In place of calculations or measurements, all entries below give a machine-learned model's estimate of what the named method would yield. Some random noise has been added.

For the 1NN complex of the Zr-on-Si substitution with a single Ta atom replacing Ge in SiGe, the neutral-pair binding energy (positive when the pair is more stable than its separate neutral parts) expected from ML-HSE06 is 2.01 eV.
In this work, the binding energy (cost of moving the two defects far apart, all species neutral) for the C_Te substitutional defect in the first coordination shell of the V_Te defect in monolayer MoTe2 at the ML-HSE06 level is about 0.47 eV.
For substitutional Pd on the Si site and Be occupying one Si site on neighbouring sites in SiGe (F-43m), the defect-pair binding energy (all species neutral, positive for attraction) expected from ML-HSE06 is about 0.6 eV.
ML-HSE06 binding energy (neutral pair relative to its separate neutral parts, positive if bound) for the Co_Si substitutional defect and one Ca atom in place of a host Si atom side by side in SiGe: 0.73 eV.
Evaluating the pair binding energy for a pair of adjacent defects in BN (P63/mmc) comprising the Fe_i defect and La substituting for B (remark: all defects neutral) with ML-HSE06 gives about 1.8 eV.
